Estimated by a model fitted to DFT

With surrogate HSE06, we obtain for the complex formed by Lu incorporated on the Si sublattice and a H interstitial (Lu_Si–Hᵢ) in beta-Si₃N₄ a binding energy Eb (Fermi energy at the conduction band edge, positive means attraction) of -0.15 eV.
Calculations on the complex formed by Ag incorporated on the Hf sublattice and Y incorporated on the Hf sublattice (AgHf–YHf) in ferroelectric orthorhombic HfO₂ with ML-HSE06 yield a binding energy Eb ((Ag_Hf-Y_Hf)× from Ag_Hf• + Y_Hf′, positive means attraction) of 0.71 eV.
With ML-HSE06, we obtain for the complex formed by P incorporated on the Si sublattice and Re incorporated on the Hf sublattice (PSi–ReHf) in HfSiO₄ (I4₁/amd, #141) a binding energy Eb ((P_Si-Re_Hf)′′′′′′ from P_Si′′′ + Re_Hf′′′, positive means attraction) of -0.79 eV.
With ML-predicted HSE06, we obtain for the complex formed by Ta incorporated on the Al sublattice and a vacancy on the N sublattice (TaAl–VN) in 2H-AlN a binding energy Eb (Fermi energy at mid-gap, positive means attraction) of 0.14 eV.
With estimated HSE06, we obtain for the complex formed by Ag incorporated on the Si sublattice and Sc incorporated on the Zr sublattice (AgSi–ScZr) in ZrSiO₄ (I4₁/amd, #141) a binding energy Eb (neutral pair from neutral constituents, positive means attraction) of 0.85 eV.
Calculations on the complex formed by Be incorporated on the Ge sublattice and a vacancy on the O sublattice (BeGe–VO) in rutile GeO₂ (P4₂/mnm, #136) with ML-predicted HSE06 yield a binding energy Eb ((Be_Ge-V_O)′′ from Be_Ge′′ + V_O×, positive means attraction) of 0.78 eV.
Calculations on the complex formed by Be incorporated on the In sublattice and S incorporated on the P sublattice (BeIn–SP) in zinc-blende InP with ML-HSE06 yield a binding energy Eb ((Be_In-S_P)× from Be_In′ + S_P•, positive means attraction) of 0.43 eV.
With ML-HSE06, we obtain for the complex formed by Ge incorporated on the Ga sublattice and a Zn antisite on the Ga site (GeGa–ZnGa) in InGaZnO₄ (P2/m, #10) (an ordered alloy) a binding energy Eb (Fermi energy at the conduction band edge, positive means attraction) of 0.49 eV.
With estimated HSE06, we obtain for the complex formed by substitutional W and a Fe interstitial (W_Ge–Feᵢ) in Ge-I a binding energy Eb ((W_Ge-Feᵢ)•• from W_Ge• + Feᵢ•, positive means attraction) of 0.25 eV.
With ML-estimated HSE06, we obtain for Li on Ga's site next to interstitial N in wurtzite GaN (P63mc) a binding energy Eb ((Li_Ga-Nᵢ)• from Li_Ga× + Nᵢ•, positive means attraction) of 3.47 eV.
With surrogate HSE06, we obtain for the complex formed by substitutional Sb and a Mn interstitial (Sb_Si–Mnᵢ) in Si-I a binding energy Eb ((Sb_Si-Mnᵢ)•• from Sb_Si• + Mnᵢ•, positive means attraction) of -0.22 eV.
Calculations on the complex formed by In incorporated on the Sr sublattice and Sn incorporated on the Sr sublattice (InSr–SnSr) in tetragonal SrTiO₃ with estimated HSE06 yield a binding energy Eb ((In_Sr-Sn_Sr)••• from In_Sr• + Sn_Sr••, positive means attraction) of 0.07 eV.
Calculations on the complex formed by Li incorporated on the Ga sublattice and N incorporated on the As sublattice (LiGa–NAs) in CuAu-type In₀.₅Ga₀.₅As (an ordered alloy) with ML-HSE06 yield a binding energy Eb ((Li_Ga-N_As)′′ from Li_Ga′′ + N_As×, positive means attraction) of 0.64 eV.
Calculations on the complex formed by Ca incorporated on the Hf sublattice and Si incorporated on the Hf sublattice (CaHf–SiHf) in ordered Hf₀.₅Zr₀.₅O₂ (Pc, #7) (an ordered alloy) with estimated HSE06 yield a binding energy Eb (Fermi energy at the conduction band edge, positive means attraction) of -0.25 eV.
With ML-estimated HSE06, we obtain for Y on Si's site next to interstitial F in alpha-quartz SiO2 (P3221) a binding energy Eb (neutral pair from neutral constituents, positive means attraction) of 1.78 eV.
With ML-predicted HSE06, we obtain for the complex formed by Mg incorporated on the Al sublattice and Si incorporated on the La sublattice (MgAl–SiLa) in rhombohedral LaAlO₃ a binding energy Eb (Fermi energy at the valence band edge, positive means attraction) of 0.6 eV.
With estimated HSE06, we obtain for Mo on Cu's site next to interstitial Mn in Cu2O (Pn-3m) a binding energy Eb ((Mo_Cu-Mnᵢ)• from Mo_Cu• + Mnᵢ×, positive means attraction) of 0.5 eV.
With ML-predicted HSE06, we obtain for the complex formed by H incorporated on the C sublattice and N incorporated on the Si sublattice (HC–NSi) in 4H-SiC (P6₃mc, #186) a binding energy Eb (neutral pair from neutral constituents, positive means attraction) of 3 eV.
With ML-HSE06, we obtain for the complex formed by Cl incorporated on the O sublattice and Ge incorporated on the Mg sublattice (ClO–GeMg) in MgO (Fm3̄m, #225) a binding energy Eb ((Cl_O-Ge_Mg)′ from Cl_O• + Ge_Mg′′, positive means attraction) of 1.64 eV.
With ML-predicted HSE06, we obtain for the complex formed by Ga incorporated on the Zr sublattice and Li incorporated on the Zr sublattice (GaZr–LiZr) in monoclinic ZrO₂ (P2₁/c, #14) a binding energy Eb ((Ga_Zr-Li_Zr)• from Ga_Zr× + Li_Zr•, positive means attraction) of 1.12 eV.
With ML-HSE06, we obtain for the complex formed by Be incorporated on the Sc sublattice and a Cr interstitial (Be_Sc–Crᵢ) in cubic Sc₂O₃ a binding energy Eb ((Be_Sc-Crᵢ)′ from Be_Sc′ + Crᵢ×, positive means attraction) of 1.19 eV.
Calculations on the complex formed by N incorporated on the S sublattice and Zn incorporated on the Mo sublattice (NS–ZnMo) in 2H-MoS₂ with surrogate HSE06 yield a binding energy Eb (Fermi energy at mid-gap, positive means attraction) of -0.17 eV.
Calculations on Ba on Ti's site next to interstitial Co in rutile TiO2 (P42/mnm) with surrogate HSE06 yield a binding energy Eb (Fermi level at the host's own trapped hole's level, positive means attraction) of 0.05 eV.
Calculations on Ge on Al's site next to La on Al's site in theta-Al2O3 (C2/m) with estimated HSE06 yield a binding energy Eb ((Ge_Al-La_Al)• from Ge_Al• + La_Al×, positive means attraction) of 0.18 eV.
With ML-HSE06, we obtain for the complex formed by F incorporated on the O sublattice and Mn incorporated on the Si sublattice (FO–MnSi) in sinoite (Si₂N₂O) a binding energy Eb ((F_O-Mn_Si)× from F_O• + Mn_Si′, positive means attraction) of 1.88 eV.
With ML-predicted HSE06, we obtain for the complex formed by Mg incorporated on the Zn sublattice and a C interstitial (Mg_Zn–Cᵢ) in zinc-blende ZnS a binding energy Eb (neutral pair from neutral constituents, positive means attraction) of 0.36 eV.